Machine-learning estimates (not simulated directly):

Q: What does ML-HSE06 give for C32H26CoF6N4O6 (P-1)?
A: The estimated band-gap energy is 3.41 eV.